Surrogate-model predictions

The nearest-neighbour pair of B at a site normally held by C and Se substituting for C in 4H-SiC was studied in surrogate HSE06 (remark: shallow levels aren't counted), where its transition level above valence band (0/-1) equals 2.92 eV.
Within ML-HSE06, iodine substituting for nitrogen paired with substitutional oxygen on the nitrogen sublattice in cubic BN (remark: shallow levels aren't counted) is found to have a ε(+3/+1) referenced to the valence band edge of 3.51 eV.
A single C interstitial as a nearest neighbour of interstitial H in cubic BAs in F-43m was studied in surrogate HSE06 (remark: shallow levels aren't counted), where its E(0/-1) − E_VBM equals 1.1 eV.
The Na interstitial and As occupying one Ga site side by side in β-Ga2O3 in C2/m was studied in estimated HSE06 (remark: shallow levels aren't counted), where its transition level for +3/+1 relative to the VBM equals 2.47 eV.